# Estimates from a network trained on simulations for real and hypothetical materials

Within ML-r²SCAN+rVV10 with HSE06 band edges, orthorhombic InGaN₂(110) [wurtzite (10-10)] on ferroelectric orthorhombic HfO₂(100) is found to have a valence band discontinuity ΔEv (positive if higher in the film) of 2.05 eV.
Within ML-r²SCAN+rVV10 with HSE06 band edges, trigonal Nd₂O₂S(0001) on TiSi2-type RuAl₂(001), coincidence cell 2 (remark: 4f levels left out) is found to have a valence band discontinuity ΔEv (positive if higher in the film) of -2.92 eV.
zircon-type CaCrO₄(100) on monoclinic LuNbO₄(221̄) was studied in ML-r²SCAN+rVV10 with HSE06 band edges, where its valence band discontinuity ΔEv (positive if higher in the film) equals -0.68 eV.
Within ML-r²SCAN+rVV10 with HSE06 band edges, cubic CsF(110) on hexagonal CuAlO₂(101̄0) is found to have a valence band discontinuity ΔEv (positive if higher in the film) of -2.77 eV.
rhombohedral RbDyS₂(0001) on hexagonal Al₅C₃N(0001) was studied in ML-r²SCAN+rVV10 with HSE06 band edges (remark: 4f levels left out), where its valence band discontinuity ΔEv (positive if higher in the film) equals 2.00 eV.
orthorhombic RuP₂(010) on cubic SrO(100) was studied in ML-r²SCAN+rVV10 with HSE06 band edges, where its valence band discontinuity ΔEv (positive if higher in the film) equals -0.13 eV.
Within ML-r²SCAN+rVV10 with HSE06 band edges, tetragonal TlInSe₂(110) on hexagonal ZnO(0001)B, coincidence cell 2 is found to have a valence band discontinuity ΔEv (positive if higher in the film) of 1.36 eV.
Within ML-r²SCAN+rVV10 with HSE06 band edges, I-42d AgAlTe2(101) on Fm-3m BaSe(100) is found to have a valence band discontinuity ΔEv (positive if higher in the film) of 0.57 eV.
Within ML-r²SCAN+rVV10 with HSE06 band edges, tetragonal Li₂CN₂(101) on tetragonal InGaP₂(001) [zincblende (100)] is found to have a valence band discontinuity ΔEv (positive if higher in the film) of -1.80 eV.
cubic Sc₂O₃(100) on cubic Si(100), coincidence cell 2 was studied in ML-r²SCAN+rVV10 with HSE06 band edges, where its valence band discontinuity ΔEv (positive if higher in the film) equals -3.59 eV.
Within ML-r²SCAN+rVV10 with HSE06 band edges, tetragonal SnO(001) on cubic Ge(100) is found to have a valence band discontinuity ΔEv (positive if higher in the film) of -0.31 eV.
Within ML-r²SCAN+rVV10 with HSE06 band edges, I-42d CuAlS2(110) on P3221 SiO2(01-11) is found to have a valence band discontinuity ΔEv (positive if higher in the film) of 3.23 eV.